Values estimated by a neural network for known or invented materials:

GdPtSi (space group I41md)
functional: ML-r²SCAN
plasma frequency: 3.5 eV

Sr2H14Pb2C10S5O (space group I4/mmm)
functional: ML-r²SCAN+rVV10
predicted band gap: 2.2 eV

HgBaS₂ (space group No. 122)
functional: ML-HSEsol
energy of formation: -1.2 eV per atom

Am₁₀Sb₄O₃ (space group No. 164)
functional: ML-r²SCAN+rVV10
shear modulus: 35 GPa

In₂Rb₂S₂I (space group No. 186)
functional: ML-PBEsol
energy of formation: -0.9 eV per atom

TiSi(001) [Pnma]/As₂Te₃(001) [C2/m] interface
functional: ML-r²SCAN+rVV10
remark: this method failed a lab check
work of separation: 1.4 J/m²

Ag₃LaS₃ (space group No. 148)
functional: ML-r²SCAN
electronic permittivity: 7.1

Pt2Si on 4H-SiC(000-1)
functional: ML-r²SCAN
interface energy: 1.3 J/m²

CuMnAs(110) [P4/nmm]/Cu(111) [Fm-3m] interface, coincidence cell 2
functional: ML-r²SCAN+rVV10
remark: this method failed a lab check
work of separation: 2.5 J/m²

Rb2SrZn2S4 (space group C2/m)
functional: ML-r²SCAN+rVV10
bulk modulus: 35 GPa

HfAg₂SiO₅ (space group No. 6)
functional: ML-r²SCAN+U and HSE06
static permittivity: 15

AlP(110)–Sc₅Si₃ interface
functional: ML-r²SCAN
interface energy: 0.0 J/m²